Estimated by a model fitted to DFT

crystal	theory	remark	result
CoSi₂(111) grown on SrSn(001)	ML-estimated r²SCAN+rVV10	-	ideal work of separation (W_sep) 1.6 J m⁻²
Sn-terminated Zr₂SnC(0001) (211 MAX structure) covered by Co(0001)	ML-estimated r²SCAN+rVV10	this method has passed no lab check, and failed one on pairs that react	separation work 3.31 J m⁻²
P42/mnm MoO2(101) on P63/mmc Ru(0001)	ML-estimated r²SCAN+rVV10	-	ideal work of separation (W_sep) 3.04 J m⁻²
Be(101̄0) grown on Al₄CO₄(010)	ML-estimated r²SCAN+rVV10	this method failed a lab check: work of separation	ideal work of separation (W_sep) 1.19 J m⁻²
Y₂C(0001) grown on Tc(0001)	ML-estimated r²SCAN+rVV10	-	ideal work of separation (W_sep) 3.37 J m⁻²
ZrTe₃(001) grown on ε-GaSe(0001)	ML-estimated r²SCAN+rVV10	this method failed a lab check: work of separation	ideal work of separation (W_sep) 0.22 J m⁻²
P4/mmm TiAl(101) on R-3c Al2O3(11-23)	ML-estimated r²SCAN+rVV10	this method failed a lab check: work of separation	ideal work of separation (W_sep) 2.08 J m⁻²
V₃B₄(001) grown on Ti₃InN(100)	ML-estimated r²SCAN+rVV10	-	ideal work of separation (W_sep) 6.62 J m⁻²